Q: What does ML-r2SCAN meta-GGA give for monoclinic Ca₁₀Y₂MgIn₃C₆ (Cm)?
A: The predicted electronic band gap is 0.00 eV.

Q: What does ML-r2SCAN+rVV10 give for monoclinic AgMgInSe₃ (Cm) (remark: without LO-TO splitting)?
A: The ω_max(Γ) is 298 cm-1.